triclinic Sb2FeGaO6 (P1) / ML-r²SCAN+U / max. atomic-sphere spin moment m_s 3.9 Bohr magnetons